Calculated results with some random noise added

## bixbyite Y2O3, complex of F substituting for O and H at an interstitial site at nearest-neighbour separation
approximate HSE06 results
binding energy (positive if they attract) (Fermi level at the host's own trapped hole's level): -0.66 eV

## wurtzite GaN, Fe_Ga-Ga_i pair
approximate HSE06 results
remark: Fe_Ga–Ga_i(+1) has rearranged away from the named sites
binding energy (positive if they attract) (Fe_Ga(0) + Ga_i(+1) → Fe_Ga–Ga_i(+1)): 3.67 eV